Machine-learning estimates, not calculations

ML-estimated HSE06 predicts that Mg on In's site next to Sc on In's site in bixbyite In2O3 (Ia-3) (remark: shallow levels aren't counted) has an acceptor level (-1/0) above Ev of 0.93 eV.
ML-r²SCAN predicts that Lu_i migration in bixbyite Y2O3 (Ia-3) (q=+3) has a migration barrier of 1.93 eV.
ML-HSE06 gives a phosphorus–vacancy defect pair (P_Hf–V_Hf) in monoclinic HfO2 (P21/c) a complex binding energy ((P_Hf-V_Hf)^{•} from P_Hf^{•} + V_Hf^{×}, positive means attraction) of 0.8 eV.
ML-predicted HSE06 predicts that a manganese–hydrogen defect pair (Mn_Si–H_i) in sinoite (Si2N2O) has a complex binding energy ((Mn_Si-H_i)^{•} from Mn_Si^{×} + H_i^{•}, positive means attraction) of 0.41 eV.
ML-estimated HSE06 predicts that a fluorine–carbon defect pair (F_O–C_i) in α-quartz SiO2 (P3221) (remark: shallow levels aren't counted) has an acceptor level (-1/0) below Ec of 3.39 eV.
estimated HSE06 gives Ag on Al's site next to Ti on Al's site in wurtzite AlN (P63mc) a complex binding energy ((Ag_Al-Ti_Al)^{•} from Ag_Al^{×} + Ti_Al^{•}, positive means attraction) of 0.3 eV.
estimated HSE06 gives a lanthanum–titanium defect pair (La_Si–Ti_Si) in 4H-SiC (remark: shallow levels aren't counted) a donor level (0/+1) below Ec of 2.64 eV.
ML-estimated HSE06 predicts that a germanium–tin defect pair (Ge_Al–Sn_Al) in alpha-Al2O3 (R-3c) has a complex binding energy ((Ge_Al-Sn_Al)^{••} from Ge_Al^{•} + Sn_Al^{•}, positive means attraction) of -0.45 eV.